Within ML-r2SCAN, trigonal Sr2Zn7 (P-31m) is found to have a G-modulus of 21.5 GPa.

Within ML-r²SCAN+rVV10, triclinic C12H16BN6NaP3 (P-1) is found to have an electron effective mass of 4.5 mₑ.

Within ML-r²SCAN+rVV10, Zn2H12C9N6O9 (P-1) is found to have a hole mass of 10.5 mₑ.

Within ML-r2SCAN, the hexagonal CoPt5 (11-21) surface (P-62m) is found to have a workfunction of 5.46 eV.

Within ML-r²SCAN+rVV10, a Rh(100) contact to ML Sb2Te3 is found to have a work of separation without relaxation of 3.07 J m-2.

Within ML-r2SCAN, the orthorhombic Mn6CoRu (131) surface (Cmmm) is found to have a surface energy per unit area of 2.04 J m-2.

cubic LaRh2(110) on hexagonal La(0001) was studied in ML-r²SCAN+rVV10 (remark: this method failed a lab check), where its work of separation (WoS) equals 3.19 J m-2.

Within ML-r²SCAN+rVV10 with HSE06 band edges, Pm-3m KMgH3(100) on P42/mnm MgSb2O6(001) is found to have a band offset VBM(film) − VBM(substrate) of 1.02 eV.

Cs2NaYCl6 (Fm-3m) was studied in ML-r²SCAN+rVV10, where its hole mass equals 2.42 mₑ.

orthorhombic ZrTi2N3 (Immm) was studied in ML-r2SCAN, where its G-modulus equals 176 GPa.

Within ML-r2SCAN, crystalline HfMoC2/amorphous HfO2 (remark: a learned potential made the glass; this method failed a lab check) is found to have an effective work function of the metal on the dielectric of 4.15 eV.

Within an ML model of a dielectric-dependent hybrid + SOC, the LaGaO3/K0.5Ag0.5SbO3 interface, pseudomorphic on Sr0.5Pb0.5TiO3(001) (remark: this method failed a lab check) is found to have a band offset VBM(first layer) − VBM(second layer) of -0.55 eV.

Within ML-r2SCAN, SrBaMo2O8 (I-4m2) is found to have a low-frequency dielectric constant of 7.3.

monoclinic La2U2C3 (P21/c) was studied in ML-r2SCAN, where its plasma frequency ω_p equals 1.61 eV.

the tetragonal Ti3Re2Cs (111) surface (P4/mmm) was studied in ML-RPBE, where its RPBE-calculated oxygen adsorption energy ΔE_O* equals -2.28 eV.

Within ML-r2SCAN, triclinic NaSr2YF8 (P-1) is found to have a hole mass of 10.2 mₑ.